Estimates, from a fitted model

Columns: ML-estimated volume per atom [Å³]; ML-estimated total thermal conductivity [W/(m K)]; ML-estimated Young modulus [gigapascals]; ML-estimated Debye temperature [kelvins]
PrCuSe3 = 22.6 1.00 66 230
ZrZnF6 = 14.83 2.67 48.6 310
HfCd3Cu = 19.28 23.6 107 220
BaGd2Si3Te0.05O9.95 = 13.53 1.80 116 410
Rb2H2PtBa4N4O = 21.2 0.96 44.0 190
Cd4I3Mo2 = 27.9 1.10 39.3 150
BaCs3Ge4 = 38.4 0.54 21.5 140
Cs2Na14Tb3VO16 = 15.33 1.37 74 370
Ti2B2O7 = 10.37 6.7 172 640
Cs3NaCr2Fe2O11 = 17.43 1.48 43.3 260
Sn(CrO4)2 = 14.54 4.48 53 320
Al2As3H12N3O12 = 9.59 1.56 51 410
Ba4HfN4 = 22.6 1.35 60 210
KCu2AuO2 = 18.20 1.13 30.6 180
Zr2CuAgF11 = 14.59 1.38 43.2 270
BaCaAl2Si2N6 = 12.42 4.77 224 630
NdSc3B4O12 = 10.92 5.5 155 570
PSeCl3F6 = 19.52 0.93 13.2 170
LiH4C2ClO2F2 = 11.33 1.43 17.8 280
NaYbAs2O7 (P21/c) = 13.40 3.37 102 380
Mo3O8 = 14.66 5.8 79 360
Sr3Fe4Se9 (R3) = 24.6 1.33 37.8 190
EuAgSn3F10 = 16.46 0.81 39.0 210
Eu0.2La0.8PdTl2 = 24.1 10.7 62 160
NaZrSe2 = 22.4 7.1 76 260
RbSbO3 = 16.20 3.89 90 340
Cl8CoK2MgRb2 = 27.8 0.84 23.9 210
Rh3I8 = 31.5 1.59 33.8 140
CoH5C5N2O2 = 10.69 2.66 26.2 330
InH10C2N = 10.19 1.43 13.8 240
SmI3GeSO7 = 21.1 1.34 36.9 200
La15B8N25 = 14.42 3.62 144 390